compound	symmetry	method	surface energy [J/m²]
Zr₂CuZn(001) slab	No. 111	ML-r²SCAN	1.74
Zr₅VSi₄(210) slab	No. 83	ML-r2SCAN+rVV10	2.42